Surrogate-model predictions

cubic CoGa (110)/tetragonal YSi2 (103) junction by surrogate r2SCAN+rVV10 → work of separation (WoS) 2.3 J/m²
cubic GeTe (110)/cubic MgAl2O4 (100) junction by surrogate r2SCAN+rVV10 → work of separation (WoS) 0.7 J/m²
TiO2 (110) (rutile structure) with a Cu (001) overlayer by surrogate r2SCAN+rVV10 (remark: this method failed a lab check: a work of adhesion's change between two substrates) → interfacial cleavage energy 1.4 J/m²
orthorhombic SrSn (001)/tetragonal LaCuOSe (101) junction by surrogate r2SCAN+rVV10 (remark: this method failed a lab check: work of separation) → work of separation (WoS) 0.7 J/m²
Cmcm SrSn(001) on Immm LiC(112) by surrogate r2SCAN+rVV10 (remark: this method failed a lab check: work of separation) → work of separation (WoS) 0.7 J/m²
α-Pt2Si (100)/TiSi2 (001) (Cmcm) junction by surrogate r2SCAN+rVV10 → work of separation (WoS) 2.9 J/m²
Im-3m W(110) on Fm-3m Yb(111) by surrogate r2SCAN+rVV10 → work of separation (WoS) 2.9 J/m²
cubic YB6 (110)/cubic ZrOS (110) junction by surrogate r2SCAN+rVV10 (remark: this method failed a lab check: work of separation) → work of separation (WoS) 1.6 J/m²
pyrite-type PdSb2 (100)/cubic Cu3Au (111) junction by surrogate r2SCAN+rVV10 → work of separation (WoS) 1.7 J/m²
P63/m Nb3Te4(10-10) on Fd-3m MgCu2(100) by surrogate r2SCAN+rVV10 → work of separation (WoS) 1.3 J/m²
cubic TiRu (100)/orthorhombic Rb2Se3 (010) junction by surrogate r2SCAN+rVV10 (remark: this method failed a lab check: work of separation) → work of separation (WoS) 2.2 J/m²
pyrite-type PdAs2 (100)/TaN (10-10) (P-6m2) junction by surrogate r2SCAN+rVV10 → work of separation (WoS) 1 J/m²
tetragonal Sr2TiO4 (001)/tetragonal Cu2ZnGeS4 (001) junction by surrogate r2SCAN+rVV10 → work of separation (WoS) 0.9 J/m²
body-centered tetragonal In (110)/monoclinic Pt5Se4 (001) junction by surrogate r2SCAN+rVV10 → work of separation (WoS) 1.4 J/m²
tetragonal Zr2Ni (110)/cubic GaSb (100) junction by surrogate r2SCAN+rVV10 (remark: this method failed a lab check: work of separation) → work of separation (WoS) 3.2 J/m²
trigonal Co2AlSi2 (11-20)/hexagonal VB2 (10-12) junction by surrogate r2SCAN+rVV10 → work of separation (WoS) 3.5 J/m²